Machine-learning estimates for materials that may not exist (not simulated directly):

[ML-HSE06 with spin–orbit coupling] SnGe (Ge content 84.375%)/SiGe (Ge content 62.5%) heterojunction, (110) orientation, at the in-plane lattice constant of Ge (remark: this method failed a lab check): band offset VBM(Sn0.15625Ge0.84375) − VBM(Si0.375Ge0.625) = 0.5 eV
[ML-HSE06] amorphous Al34Sr34Ta18Si14 oxide (remark: a learned potential made the glass): predicted band gap including tail states = 5.3 eV